Machine-learning estimates, not calculations

* bixbyite In2O3, single Fe interstitial immediately neighbouring Si occupying one In site: ML-predicted HSE06 complex binding energy, Si_In(+1) + Fe_i(0) → Si_In–Fe_i(+1) 0.54 eV
* bulk 2H-MoS2, nearest-neighbor pair of Si on the Mo site and substitutional N on the S sublattice: ML-predicted HSE06 neutral complex dissociation energy 0.24 eV
* wurtzite AlN, single Li interstitial and Ga at a site normally held by Al on neighbouring sites: surrogate HSE06 complex binding energy, Ga_Al(0) + Li_i(-1) → Ga_Al–Li_i(-1) 0.59 eV
* β-Si3N4, Mg_Si-Sn_Si pair: estimated HSE06 (remark: shallow levels aren't counted) -1/-2 thermodynamic level (from VBM) 1.56 eV
* monoclinic HfO2, interstitial F directly beside one Cu atom in an interstitial position: ML-predicted HSE06 binding energy (positive if they attract) (Cu_i(-1) + F_i(-1) → Cu_i–F_i(-2)) 0.22 eV
* BN (F-43m), Cl on N's site next to Zn on B's site: surrogate HSE06 reaction energy gain for Cl_N(+2) + Zn_B(-1) → Cl_N–Zn_B(+1) 2.14 eV
* wurtzite GaN, Sr at a site normally held by Ga paired with C at a site normally held by Ga at nearest-neighbour distance: ML-predicted HSE06 binding energy (positive if they attract) (C_Ga(+1) + Sr_Ga(0) → C_Ga–Sr_Ga(+1)) 1.56 eV
* θ-Al2O3, Cr_i-H_i complex: ML-HSE06 (remark: shallow levels aren't counted) +1/0 charge-state transition energy above the VBM 3.91 eV
* diamond cubic Si, single Cu interstitial next to an interstitial C atom: ML-estimated HSE06 binding energy (positive if they attract) (Fermi level at the conduction band's bottom) 1.61 eV
* diamond-cubic Ge, Te_Ge-Cu_i pair: estimated HSE06 neutral binding energy 0.01 eV
* monoclinic Ga2O3, iron interstitial beside a Cr_i interstitial: ML-estimated HSE06 binding energy of the pair in charge state +4 -0.99 eV
* monoclinic ZrO2 (P21/c), nearest-neighbor pair of a Cr atom at an interstitial site and Sn in place of one Zr atom: estimated HSE06 binding energy of the -1 complex 0.84 eV
* zinc-blende GaAs, nearest-neighbor pair of In on the Ga site and C replacing a Ga atom: ML-predicted HSE06 pair binding energy for a Fermi level at the valence band's top 0.15 eV
* 4H-SiC, Te atom occupying a Si site beside an Al atom occupying a Si site: ML-HSE06 neutral binding energy 2.7 eV
* cubic Y2O3 (Ia-3), complex of Li on the Y site and a Be_i interstitial: ML-HSE06 (remark: shallow levels aren't counted) transition level for +1/0 relative to the VBM 0.68 eV
* α-SnO, Ta on the Sn site next to Zr at a Sn site: surrogate HSE06 complex binding energy, Ta_Sn(+1) + Zr_Sn(0) → Ta_Sn–Zr_Sn(+1) 0.06 eV